{"compound": "SnNb2", "space_group": "I4/mcm", "system": "(110) slab", "method": "ML-r2SCAN meta-GGA", "work function [eV]": 4.4}